Machine-learning estimates, not calculations

h-BN [P63/mmc], C on B's site next to Sc on B's site | estimated HSE06 (remark: shallow levels aren't counted) | charge-state transition level (−1/−2) under the CBM: 0.07 eV
HfO2 [Pca21], interstitial Co next to interstitial Cu | ML-estimated HSE06 (remark: shallow levels aren't counted) | charge-state transition level (0/−1) under the CBM: 1.12 eV
4H-SiC [P63mc], B on C's site next to interstitial Na | estimated HSE06 (remark: shallow levels aren't counted) | charge-state transition level (+1/0) under the CBM: 2.93 eV